1. tetragonal Cl$_{4}$Rb$_{2}$S (P4/mmm): ML-DD-r2SCANH with spin-orbit coupling energy by which the lowest direct gap exceeds the band gap with the DD-r2SCANH functional 0.05 eV
2. Ga3VS7 (Cmcm): ML-DD-r2SCANH with spin-orbit coupling energy by which the lowest direct gap exceeds the band gap with the DD-r2SCANH functional 0.05 eV